Crystal	Method	Remark	φ_Bn [eV]
P4132 Nb3Al2C(110) on Pnma SrCaGe(100)	ML-r2SCAN+rVV10 with HSE06 band edges	this method failed a lab check	0.29
film of Fd-3m ScNi2(100) on Fm-3m CaO(100)	ML-r2SCAN+rVV10 with HSE06 band edges	this method failed a lab check	1.32
film of Fm-3m NdSb(100) on R-3c Al2O3(0001)	ML-r2SCAN+rVV10 with HSE06 band edges	this method failed a lab check; 4f levels left out	4.13
film of P6_3/mmc La(0001) on I4/mmm SrO2(001)	ML-r2SCAN+rVV10 with HSE06 band edges	this method failed a lab check	1.31
film of R-3m Bi(01-12) on P6_3mc PbI2(0001) [4H polytype]	ML-r2SCAN+rVV10 with HSE06 band edges	this method failed a lab check	-0.28
Fm-3m NbN(100) on C2/c Ta2O5(100), fit 2	ML-r2SCAN+rVV10 with HSE06 band edges	this method failed a lab check	0.43
film of Im-3m Fe(111) on F-43m ErAuSn(110)	ML-r2SCAN+rVV10 with HSE06 band edges	this method failed a lab check; 4f levels left out	0.16
I4/mmm In(001) on P63/m Sr3GaN3(0001)	ML-r2SCAN+rVV10 with HSE06 band edges	this method failed a lab check	-0.43
film of Pmmn Cu3Al(100) on Pc Ag2ZnSiS4(010), fit 2	ML-r2SCAN+rVV10 with HSE06 band edges	this method failed a lab check	1.30
Fm-3m Ni(111) on I4/mmm Ba2ZrO4(001)	ML-r2SCAN+rVV10 with HSE06 band edges	this method failed a lab check	1.52
film of P6_3/mmc Sr(10-10) on R-3m NaLuS2(10-14)	ML-r2SCAN+rVV10 with HSE06 band edges	this method failed a lab check	0.26
film of P-6m2 WC(10-11) on Fd-3m MgAl2O4(111), fit 3	ML-r2SCAN+rVV10 with HSE06 band edges	this method failed a lab check	2.38
film of P4/mmm CuAu(101) on P2_1 HfZrO4(102) [ferroelectric hafnia (210)]	ML-r2SCAN+rVV10 with HSE06 band edges	this method failed a lab check	2.36
film of Fm-3m ErSb(100) on P3_121 GaPO4(0001), fit 2	ML-r2SCAN+rVV10 with HSE06 band edges	this method failed a lab check; 4f levels left out	2.11
Pm-3m ZrIr3(100) on I-4 Cu2ZnGeTe4(001)	ML-r2SCAN+rVV10 with HSE06 band edges	this method failed a lab check	0.15
film of P6_3/mmc Nb4AlC3(0001) on Ama2 Sr2GeSe4(010), fit 2	ML-r2SCAN+rVV10 with HSE06 band edges	this method failed a lab check	0.45
film of P6_3/mmc Ta2AlC(0001) on Pm-3m SrTiO3(100)	ML-r2SCAN+rVV10 with HSE06 band edges	this method failed a lab check	0.19
film of Cmcm TaB(010) on F-43m ZnS(110)	ML-r2SCAN+rVV10 with HSE06 band edges	this method failed a lab check	1.18
P-6m2 MoP(10-10) on Pnma YF3(101)	ML-r2SCAN+rVV10 with HSE06 band edges	this method failed a lab check	4.49
film of I4/mmm Pt2Si(100) on Pmc2_1 AlInN2(100) [wurtzite (11-20)]	ML-r2SCAN+rVV10 with HSE06 band edges	this method failed a lab check	0.77
Pm-3m TmAu(100) on P63mc CdSe(10-10)	ML-r2SCAN+rVV10 with HSE06 band edges	this method failed a lab check; 4f levels left out	-0.27
film of P6_3/mmc Ti(10-10) on R-3m Sr3V2O8(0001)	ML-r2SCAN+rVV10 with HSE06 band edges	this method failed a lab check	0.47
P-3m1 NiTe2(0001) on R-3 CaPdF6(01-12)	ML-r2SCAN+rVV10 with HSE06 band edges	this method failed a lab check	0.70
film of Im-3m Mo(110) on Pnnm FeSe2(001)	ML-r2SCAN+rVV10 with HSE06 band edges	this method failed a lab check	1.09